Surrogate-model predictions

When hexagonal Al₅C₃N(0001) with a hexagonal Pt₂Si₃(0001) overlayer is calculated with ML-predicted r²SCAN+rVV10 (remark: this method failed a lab check: work of separation), the ideal work of separation is 1.61 J/m². We ran ML-predicted r²SCAN+rVV10 on hexagonal WSe₂(0001) with a hexagonal ZrB₂(0001) overlayer (remark: this method failed a lab check: work of separation) and found that its ideal work of separation is 2.06 J/m². We ran ML-predicted r²SCAN+rVV10 on AlB2-type YSi₂(112̄0) with a tetragonal NbAs(103) overlayer and found that its ideal work of separation is 1.61 J/m². When Cmcm TiSi2(010) on P42/mmc PtS(101) is calculated with ML-predicted r²SCAN+rVV10 (remark: this method failed a lab check: work of separation), the ideal work of separation is 2.69 J/m². When hexagonal Al₅C₃N(0001) with a hexagonal NbN(101̄0) overlayer is calculated with ML-predicted r²SCAN+rVV10 (remark: this method failed a lab check: work of separation), the ideal work of separation is 1.31 J/m². When tetragonal Si₃Ge(210) [diamond structure (310)] with a B2 TbMg(100) overlayer is calculated with ML-predicted r²SCAN+rVV10 (remark: this method failed a lab check: work of separation), the ideal work of separation is 3.06 J/m². We ran ML-predicted r²SCAN+rVV10 on rock-salt PaN(100) with a CrB-type TaB(001) overlayer and found that its ideal work of separation is 2.82 J/m². When cubic HfRu(110) with a hexagonal CuS(0001) overlayer is calculated with ML-predicted r²SCAN+rVV10, the ideal work of separation is 3.57 J/m².